Learned estimates of DFT results for possibly hypothetical materials.

When ZrH$_{2}$Po [R3m, no. 160] is calculated with ML-DFT-HSE06, the estimated energy gap is 0.4 eV.

When ordered Y$_{2}$Se$_{1.5}$S$_{1.5}$ [Pbcm, no. 57] is calculated with ML-r2SCAN, quasi-harmonic to first order, the r2SCAN-calculated average linear thermal expansivity at room temperature is 12 ×10⁻⁶ K⁻¹.

When TiSi$_{2}$(010) (Cmcm) on an orthorhombic ScAlN$_{2}$(110) [wurtzite (10-10)] substrate is calculated with ML-r2SCAN+rVV10 (remark: this method failed a lab check), the work of separation per unit area is 2.3 J m-2.

We ran ML-r2SCAN with hybrid band edges on the monolayer WSe$_{2}$–Ba$_{0.7}$Nb$_{0.3}$S$_{1.45}$ interface (remark: a learned potential made the glass; this method failed a lab check) and found that its conduction-band offset ΔE$_{c}$ (barrier for electrons) is 1.5 eV.

We ran ML-r2SCAN+rVV10 on amorphous In$_{2}$O$_{3}$–SiO$_{2}$–Ga$_{2}$O$_{3}$–Ta$_{2}$O$_{5}$ (49.6 mol% In$_{2}$O$_{3}$, 40 mol% SiO$_{2}$, 7.2 mol% Ga$_{2}$O$_{3}$, 3.2 mol% Ta$_{2}$O$_{5}$) (remark: a learned potential made the glass) and found that its formation energy per atom is -2.2 eV/atom.

We ran ML-r2SCAN+rVV10 on Ba$_{2}$In$_{5}$As$_{5}$(010) [Pnma, no. 62] and found that its specific surface energy is 0.7 J m-2.

We ran ML-DFT-HSE06 on Ba$_{3}$Co$_{2}$O$_{8}$ [R-3m, no. 166] and found that its high-frequency relative permittivity is 4.3.

When ZrFe$_{3}$B$_{2}$ [R-3, no. 148] is calculated with ML-DFT-r2SCAN, the electron-phonon resistivity at 300 K is 49 μΩ·cm.

We ran ML-DFT-r2SCAN on Na$_{3}$LiTeO$_{5}$ [P-1, no. 2] and found that its bulk modulus B is 71 GPa.

We ran ML-DFT-r2SCAN on Pr$_{2}$Ni$_{2}$Pb [Cmmm, no. 65] and found that its average linear thermal expansion coefficient at room temperature is 14 ×10⁻⁶ K⁻¹.

When cubic RbF(100) on cubic AlP(110) is calculated with ML-r2SCAN+rVV10 with HSE06 band edges, the valence band offset ΔE$_{v}$ (positive if lower in AlP) is -3.4 eV.

When amorphous Sb$_{32}$Ge$_{31}$Te$_{22}$Se$_{15}$ is calculated with ML-r2SCAN+rVV10 (remark: a learned potential made the glass), the Young's modulus E is 30 GPa.